Surrogate-model predictions for possibly hypothetical materials.

ordered K0.75Li0.25Si (space group Cmcm, no. 63) was studied in ML-DFT-r2SCAN, where its ε(0) equals 11.0. Within ML-DFT-r2SCAN, KVN2 (space group Fd-3m, no. 227) is found to have an ε(0) of 28.5. Within ML-DFT-r2SCAN, Ti6Ag3Bi4As9O42 (space group R-3c) is found to have an ε(0) of 27.0. Ca3AsP4Se13 (space group P21/c) was studied in ML-r2SCAN and r2SCAN+rVV10, where its ε(0) equals 12.1. Within ML-r2SCAN+U and HSE06, ReScF7 (space group P-31m) is found to have an ε(0) of 6.30. Ca3SnP3 (space group P2_1/c, no. 14) was studied in ML-r2SCAN and r2SCAN+rVV10, where its ε(0) equals 19.6. Within ML-DFT-r2SCAN, Lu3InO6 (space group Ia-3) is found to have an ε(0) of 12.2. Bi3WO7 (space group Cmcm, no. 63) was studied in ML-r2SCAN+U, with HSE06's ε∞, where its ε(0) equals 89. SrY2Si2S8 (space group Cc) was studied in ML-r2SCAN and r2SCAN+rVV10, where its ε(0) equals 12.7. Within ML-r2SCAN+U and HSE06, Ba3CeFe2O8 (space group P-3m1, no. 164) is found to have an ε(0) of 23.2. CsLuO2 (space group I-42d) was studied in ML-DFT-r2SCAN, where its ε(0) equals 10.5. CsAgI2 (space group Cmc2_1, no. 36) was studied in ML-r2SCAN+rVV10, where its ε(0) equals 6.9. Within ML-r2SCAN and r2SCAN+rVV10, Na3Sr2PaTe6 (space group C2/m, no. 12) is found to have an ε(0) of 12.2. SrNbO2N (space group P21/m) was studied in ML-r2SCAN0, where its ε(0) equals 24.1. SrHo2PdO5 (space group Cmc2_1, no. 36) was studied in ML-DFT-r2SCAN, where its ε(0) equals 19.2. Li3GaAl4O9 (space group P2_1/m, no. 11) was studied in ML-DFT-r2SCAN, where its ε(0) equals 11.5.